Values estimated by a neural network for materials that may not exist:

## Mg4SeSF4 (space group Ama2), (110) surface
ML-r²SCAN results
E<sub>surf</sub>: 0.63 J m-2

## CoRh/amorphous HfSiO<sub>4</sub> interface
ML-r²SCAN results
remark: a learned potential made the glass; this method failed a lab check
effective work function of the metal on the dielectric: 4.86 eV

## 58SrO·27GeO<sub>2</sub>·15SiO<sub>2</sub> glass
ML-r2SCAN+rVV10 results
remark: a learned potential made the glass
Young's modulus of elasticity: 60 GPa

## La<sub>2</sub>Pt<sub>3</sub>GaAl<sub>4</sub> intermetallic (space group P-4m2, #115)
ML-r²SCAN results
unscreened plasma frequency: 4.19 eV

## MgHfCr(PO4)3 (space group P-1)
ML-r2SCAN+U results
hole effective mass: 12.5 mₑ

## yttrium zinc gallium oxide (Y<sub>2</sub>ZnGa<sub>2</sub>O<sub>7</sub>) (space group Pnnm, #58)
ML-r²SCAN results
high-frequency dielectric constant ε<sub>∞</sub>: 3.77

## PrLuNb<sub>2</sub>I<sub>2</sub>O<sub>7</sub> (space group I222, #23)
ML-r²SCAN results
electron band mass: 1.89 mₑ

## Ta<sub>3</sub>B<sub>4</sub> on top of CdZnTe<sub>2</sub> (110)
ML-r2SCAN with HSE06 band edges results
remark: this method failed a lab check
Φ<sub>Bn</sub>: 0.41 eV

## PdV/amorphous SiO<sub>2</sub> interface
ML-r²SCAN results
remark: a learned potential made the glass
work of separation W<sub>sep</sub> without relaxation: 0.67 J m-2

## AgMgIrF6 (space group P-31c), at 300 K
ML-r²SCAN results
phonon thermal conductivity of the isotopically pure crystal: 1.79 W/mK

## magnesium manganese niobium nitride (Mg<sub>2</sub>Mn<sub>3</sub>NbN<sub>6</sub>) (space group Fd-3m, #227)
ML-GGA-PBEsol results
bulk modulus B: 236 GPa

## Ti<sub>0.68</sub>Al<sub>0.32</sub>O<sub>1.528</sub>N<sub>0.208</sub> glass
ML-r²SCAN results
remark: a learned potential made the glass
formation energy: -2.66 eV atom⁻¹

## Y<sub>2</sub>CoSbO<sub>7</sub> (space group Imma, #74)
ML-r2SCAN+U results
electron band mass: 1.74 mₑ

## CoSe (space group P213), neutral Se vacancy, Se-rich
ML-r²SCAN results
formation enthalpy: 2.92 eV

## Ca<sub>6</sub>Ti<sub>3</sub>SiGe<sub>2</sub>O<sub>18</sub> (space group Fmm2, #42)
ML-r2SCAN, quasi-harmonic to first order results
r2SCAN-calculated average linear thermal expansivity at T = 300 K: 9.3 ppm/K

## manganese platinum selenide (Mn<sub>2</sub>PtSe<sub>3</sub>) (space group Cmc2<sub>1</sub>, #36), (310) facet
ML-r²SCAN results
E<sub>surf</sub>: 0.38 J m-2

## MgGaSbSe (space group R3m, #160), (01-18) facet
ML-r²SCAN results
E<sub>surf</sub>: 0.54 J m-2

## lutetium gallium bismuth selenide (LuGaBi<sub>2</sub>Se<sub>6</sub>) (space group P1, #1)
ML-r2SCAN+rVV10, without spin-orbit coupling, over all directions results
electron band mass: 0.49 mₑ

## Re (0001)/NaF (001) (rock salt type)
ML-r2SCAN+rVV10 with HSE06 band edges results
Φ<sub>Bn</sub>: 4.17 eV

## silicon (space group Fd-3m, #227), C<sub>Si</sub>
ML-DD-RSH-CAM results
remark: further charges may be stable
transition level ε(0/-) measured from the VBM: 1.30 eV

## Er<sub>14</sub>V<sub>7</sub>FeSi<sub>17</sub>Mo<sub>7</sub>C<sub>7</sub> (space group Cm, #8)
ML-r²SCAN results
unscreened plasma frequency: 1.47 eV

## Cu<sub>12</sub>Ga<sub>3</sub>Sn intermetallic (space group Pmmm, #47)
ML-r²SCAN results
estimated band gap: 0.00 eV

## LaSrZn4 (space group Immm), La and Sr on each other's sites, charge: 0
ML-r²SCAN results
energy cost of swapping two nearby atoms: 0.00 eV

## CaLa4Fe (space group P21/m)
ML-HSE results
estimated band gap: 0.00 eV

## Sb (0001) contact to 1L-MoSi<sub>2</sub>N<sub>4</sub>
ML-r2SCAN+rVV10 results
ideal work of separation (unrelaxed): 0.24 J m-2

## HfSr<sub>2</sub>Pd<sub>9</sub> intermetallic (space group P4/mmm, #123)
ML-r²SCAN results
unscreened plasma frequency: 3.78 eV

## MnNi<sub>4</sub>Ga<sub>5</sub> intermetallic (space group P4/m, #83), (121) facet
ML-r²SCAN results
E<sub>surf</sub>: 1.21 J m-2

## amorphous Ge42Ga11Se47
ML-r2SCAN with HSE06's shift results
remark: a learned potential made the glass; this method failed a lab check
estimated Tauc-plot optical bandgap: 0.78 eV

## Pnma Ir2Si(001) on I-4 Zr3Te(110)
ML-r2SCAN+rVV10 results
remark: this method failed a lab check
work of separation: 5.19 J m-2

## Mg<sub>2</sub>OBr<sub>2</sub> (space group I4<sub>1</sub>/amd, #141)
ML-r2SCAN+rVV10 results
hole effective mass: 2.45 mₑ

## Rh(001) on Li2SiO3(100) (lithium metasilicate structure)
ML-r2SCAN+rVV10 with HSE06 band edges results
Φ<sub>Bn</sub>: 3.35 eV

## MgCoIn2 (space group P21/c)
ML-r²SCAN results
shear modulus μ: 32.5 GPa